Surrogate-model predictions

ML-predicted r2SCAN+rVV10 run on ZrTe₃(001) [P2₁/m]/Na₂S₅(110) [Pnma] interface (remark: this method failed a lab check: work of separation) finished: separation work = 0.21 J/m^2
ML-predicted r2SCAN+rVV10 run on NaBr(100) [Fm3̄m]/Ba₂ZnO₃(001) [C2/c] interface finished: separation work = 0.48 J/m^2
ML-predicted r2SCAN+rVV10 run on Fm-3m Pb(100) on C2/m MgV2O6(001) (remark: this method failed a lab check: work of separation) finished: separation work = 0.33 J/m^2
ML-predicted r2SCAN+rVV10 run on P63/mmc AgAlO2(10-10) on Pm-3m CsBr(110) finished: separation work = 0.52 J/m^2
ML-predicted r2SCAN+rVV10 run on Ru₄Si₃(001) [Pnma]/Au₂O₃(010) [Fdd2] interface (remark: this method failed a lab check: work of separation) finished: separation work = 3.74 J/m^2
ML-predicted r2SCAN+rVV10 run on Fm-3m ZrB12(100) on P63/mmc Tc(10-10) finished: separation work = 4.65 J/m^2
ML-predicted r2SCAN+rVV10 run on ZnSiAs₂(100) [I4̄2d]/Sr₂ZnN₂(001) [I4/mmm] interface finished: separation work = 0.57 J/m^2
ML-predicted r2SCAN+rVV10 run on Al(100) [Fm3̄m]/ZrRu(111) [Pm3̄m] interface finished: separation work = 4.36 J/m^2